Compound  Symmetry  Method  Linear pressure coefficient of E_g [meV/GPa]
BaLa2Si3O10  P21/m  ML-r²SCAN  62
Sn2GeS4  Pnma  ML-r2SCAN+rVV10  -135
Hf3V2CdGeO14  P-43m  ML-r²SCAN  11
AuGeSe2  P-1  ML-r²SCAN  -158
CsInP2S7  C2  ML-r2SCAN+rVV10  -6
La2Be2FeSi2O10  P2_1/c  ML-r2SCAN+U  -3
CaZr(PO4)2  C2/m  ML-r²SCAN  11
MgGeTiO5  C2/c  ML-r²SCAN  13
Na2Li2SbAsH12  P2  ML-r2SCAN+U  -30
BaThAs2  R-3m  ML-r²SCAN  -39
K3IO5  Cmcm  ML-r²SCAN  42
CsTi2SbO6  P-3  ML-r²SCAN  -28
BeBaSrO3  P2_1  ML-r²SCAN  30
C18H13FO2  P2_1  ML-r2SCAN+rVV10  -96
SrCd3Ti4O12  Im-3  ML-r²SCAN  10
Mg2GaSbTe5  P2_1  ML-r2SCAN+rVV10  -51
Al3CrAs2O11  Cmce  ML-r²SCAN  19
Y6PtBr10  P-1  ML-r2SCAN+rVV10  -106
Ba3AlTe4  R-3m  ML-r2SCAN+rVV10  -47
NaFeTeS  I2_12_12_1  ML-r2SCAN+rVV10  -50
CaSn(SO4)3  R3c  ML-r²SCAN  130
HfInNCl2  C2/c  ML-r2SCAN+rVV10  -105
ordered SrCd1.5Hg1.5Se3O3  I-42d  ML-r2SCAN+rVV10  14
FeAlO(VO4)  P21  ML-r2SCAN+U  -10